Rough figures, taken from calculations and perturbed at random

α-aluminum(III) oxide, (Mg_Al–Ca_Al) defect complex; approximate HSE06 (remark: the host may rearrange around Ca_Al–Mg_Al(+1)); transition level below conduction band (+1/0) 7.49 eV
hexagonal gallium mononitride, (N_i–Fe_Ga) defect complex; approximate HSE06; transition level below conduction band (+1/0) 1.73 eV
hafnium zirconate (HfZrO4) (Pc, monoclinic), (V_Hf–F_O) defect complex, ordered alloy structure; approximate HSE06 (remark: F_O–v_Hf(+1) can rearrange into a lower defect; the host may rearrange around F_O–v_Hf(+1); the host may rearrange around F_O–v_Hf(0); F_O–v_Hf can rearrange into a lower defect); transition level below conduction band (+1/0) 4.2 eV
bixbyite yttrium sesquioxide, (N_O–Hf_Y) defect complex; approximate HSE06; transition level below conduction band (0/-1) 0.68 eV
h-BN (P63/mmc), Be on B's site next to N on B's site; approximate HSE06; transition level below conduction band (+1/0) 4.13 eV